Estimated by a model fitted to DFT

Task: estimate the surrogate r²SCAN+rVV10 result for cubic ZrO2(111) with a tetragonal CoSn2(101) overlayer (remark: this method failed a lab check: work of separation).
Answer: work of separation W_sep 0.4 J/m2

Q: What does surrogate r²SCAN+rVV10 give for Pm-3m LiTl(100) on I4/mmm Ba2SnO4(001) (remark: this method failed a lab check: work of separation)?
A: The work of separation W_sep is 1 J/m2.

Task: estimate the surrogate r²SCAN+rVV10 result for triclinic HfZrO4(001) [baddeleyite (001)] with a wurtzite-derived Zn2PN3(100) overlayer.
Answer: work of separation W_sep 2.1 J/m2

Task: estimate the surrogate r²SCAN+rVV10 result for rhombohedral BiAlO3(11-20) with a cubic PbSe(110) overlayer.
Answer: work of separation W_sep 0.7 J/m2

Q: What does surrogate r²SCAN+rVV10 give for rhombohedral NaBiO3(0001) with a rhombohedral Cs2O(0001) overlayer?
A: The work of separation W_sep is 0.8 J/m2.

Q: What does surrogate r²SCAN+rVV10 give for orthorhombic BaZnF4(010) with a bcc Li(110) overlayer (remark: this method failed a lab check: work of separation)?
A: The work of separation W_sep is 0.8 J/m2.

Task: estimate the surrogate r²SCAN+rVV10 result for A15 Nb3Au(100) with a cubic LaNi2(100) overlayer.
Answer: work of separation W_sep 3.9 J/m2

Task: estimate the surrogate r²SCAN+rVV10 result for orthorhombic V2MoO8(010) with a CsCl-type ThTe(110) overlayer (remark: this method failed a lab check: work of separation).
Answer: work of separation W_sep 4.3 J/m2

Task: estimate the surrogate r²SCAN+rVV10 result for Au(001) on V2C(110) (ζ-Fe2N structure) (remark: this method has passed no lab check, and failed one on pairs that react).
Answer: work of separation W_sep 3.5 J/m2

Task: estimate the surrogate r²SCAN+rVV10 result for CuAu(101) on Sb2O3(100) (valentinite structure) (remark: this method failed a lab check: a work of adhesion's change between two substrates).
Answer: work of separation W_sep 0.5 J/m2

Q: What does surrogate r²SCAN+rVV10 give for cubic TbHg(111) with a cubic YB12(111) overlayer?
A: The work of separation W_sep is 3.9 J/m2.

Q: What does surrogate r²SCAN+rVV10 give for an Os(0001)/Ta-terminated CuAl2-type Ta2B(001) stack (remark: this method has passed no lab check, and failed one on pairs that react)?
A: The work of separation W_sep is 6 J/m2.

Q: What does surrogate r²SCAN+rVV10 give for CrB-type TaB(010) with a cubic RuAl(111) overlayer?
A: The work of separation W_sep is 5.7 J/m2.

Task: estimate the surrogate r²SCAN+rVV10 result for hexagonal NbAu2(11-20) with a rhombohedral Ni3S2(10-11) overlayer.
Answer: work of separation W_sep 2.4 J/m2

Task: estimate the surrogate r²SCAN+rVV10 result for tetragonal TaTe4(100) with a tetragonal NbTe4(100) overlayer.
Answer: work of separation W_sep 0.4 J/m2

Q: What does surrogate r²SCAN+rVV10 give for P63/mmc Ru(0001) on P-62m Pd2Ge(10-10)?
A: The work of separation W_sep is 3.6 J/m2.

Q: What does surrogate r²SCAN+rVV10 give for a Na(110)/ζ-Fe2N-type Mo2C(111) stack (remark: this method has passed no lab check, and failed one on pairs that react)?
A: The work of separation W_sep is 1.4 J/m2.

Task: estimate the surrogate r²SCAN+rVV10 result for SiC(110) (F-43m) with a NaTl-type LiGa(110) overlayer (remark: this method failed a lab check: work of separation).
Answer: work of separation W_sep 1.9 J/m2

Task: estimate the surrogate r²SCAN+rVV10 result for trigonal La2O3(0001) with an orthorhombic AuSn4(001) overlayer (remark: this method failed a lab check: work of separation).
Answer: work of separation W_sep 0.7 J/m2

Task: estimate the surrogate r²SCAN+rVV10 result for rhombohedral Al2O3(01-12) with a tetragonal W5Si3(100) overlayer (remark: this method failed a lab check: work of separation).
Answer: work of separation W_sep 1.6 J/m2

Task: estimate the surrogate r²SCAN+rVV10 result for cubic CaTe(100) with a monoclinic BiVO4(010) overlayer.
Answer: work of separation W_sep 0.6 J/m2

Task: estimate the surrogate r²SCAN+rVV10 result for P63/mmc TlInS2(0001) on P-3m1 Pr2O2S(0001).
Answer: work of separation W_sep 0.3 J/m2

Task: estimate the surrogate r²SCAN+rVV10 result for C2/m CuAl(10-1) on Pm-3m BaMoO3(100).
Answer: work of separation W_sep 1.9 J/m2

Task: estimate the surrogate r²SCAN+rVV10 result for an Ir(001)/monoclinic tungsten trioxide-type WO3(010) stack (remark: this method failed a lab check: a work of adhesion's change between two substrates).
Answer: work of separation W_sep 0.8 J/m2

Task: estimate the surrogate r²SCAN+rVV10 result for Fm-3m Au(111) on Fd-3m YRh2(100).
Answer: work of separation W_sep 3.2 J/m2

Q: What does surrogate r²SCAN+rVV10 give for tetragonal Ti2N(210) with a CsCl-type NdHg(111) overlayer?
A: The work of separation W_sep is 2.5 J/m2.

Task: estimate the surrogate r²SCAN+rVV10 result for cubic RbGeI3(110) with an α-Ge3N4(10-10) overlayer.
Answer: work of separation W_sep 1.1 J/m2

Task: estimate the surrogate r²SCAN+rVV10 result for rhombohedral Bi2Se3(0001) with a monoclinic NbTe2(10-1) overlayer (remark: this method failed a lab check: work of separation).
Answer: work of separation W_sep 0.2 J/m2

Task: estimate the surrogate r²SCAN+rVV10 result for a Pt(111)/MnP-type IrSi(011) stack (remark: this method has passed no lab check, and failed one on pairs that react).
Answer: work of separation W_sep 3.6 J/m2

Q: What does surrogate r²SCAN+rVV10 give for cubic CsF(100) with a monoclinic TiO(201) overlayer (remark: this method failed a lab check: work of separation)?
A: The work of separation W_sep is 1.2 J/m2.

Task: estimate the surrogate r²SCAN+rVV10 result for P21/m MoTe2(001) on I-42d CaGeN2(110) (remark: this method failed a lab check: work of separation).
Answer: work of separation W_sep 0.4 J/m2

Q: What does surrogate r²SCAN+rVV10 give for rhombohedral KSmS2(10-14) with a hexagonal TaSi2(0001) overlayer (remark: this method failed a lab check: work of separation)?
A: The work of separation W_sep is 1.2 J/m2.